Machine-learned estimates follow: all values approximate what the named method would give, and none is a calculation or measurement. Some random noise has been added.

[ML-predicted r²SCAN+rVV10] The separation energy per unit area (after relaxation, impurity kept on the side that minimizes the energy) for Au(111)/RuO2(110) with chlorine at 1/2 monolayer coverage between film and substrate (remark: this method has passed no lab check, and failed one on pairs that react) is 0.9 J/m^2.
Evaluating the work of separation for Ga-terminated Ti2GaC(0001) coated with Ru(0001), with chlorine at 0.56 monolayer coverage at the boundary (remark: not checked against measurements) with ML-predicted DFT (r2SCAN) gives 0.1 J/m^2.
Our ML-predicted r²SCAN+rVV10 estimate of the relaxed separation work for the interface between CoAl(110) and V-terminated VB2(0001) containing carbon at a dose of 2.4e14 cm^-2 (remark: this method has passed no lab check, and failed one on pairs that react) is 4.7 J/m^2.
ML-predicted r²SCAN+rVV10 puts the relaxed film-substrate work of separation for Re(0001) on WO3(010) with 2.7 atoms of hydrogen per square nanometre trapped beneath the film (remark: this method failed a lab check: a work of adhesion's change between two substrates) at 1.02 J/m^2.
For reference, the ML-predicted DFT (r2SCAN) relaxed adhesion energy (work per area to split the interface, minimized over which surface keeps the impurity) for Cu(001) bonded to V-terminated V2AlC(0001) with 3/4 ML of boron in between (remark: not checked against measurements) is 3.24 J/m^2.
Estimated relaxed work of separation (cost per unit area of detaching the film, with the impurity on the more favourable face) for the Ta(110)/N-terminated Ta2N(-12-11) junction incorporating 2.9 atoms of sulfur per square nanometre (remark: this method has passed no lab check, and failed one on pairs that react) (ML-predicted r²SCAN+rVV10): 3.20 J/m^2.
Q: What is the ML-predicted DFT (r2SCAN) work of separation for the Sn(100)/Si-terminated Ti3SiC2(0001) stack with 2.1 atoms/nm² of aluminum between the layers (remark: not checked against measurements)? A: 0.6 J/m^2.
The ML-predicted r²SCAN+rVV10 number for the relaxed separation work of a layer of Sn(100) on a substrate of MoSi-terminated Mo3Si(001) with 0.80 ML of sulfur sandwiched between them (remark: this method has passed no lab check, and failed one on pairs that react) is about 0.5 J/m^2.
Within ML-predicted DFT (r2SCAN), the work of adhesion (energy per area to part the interface into relaxed surfaces, leaving the impurity where the energy is lower) for the Ga(010)/MgF2(100) stack with aluminum at 4.5 atoms per nm² between the layers (remark: not checked against measurements) comes to 0.3 J/m^2.
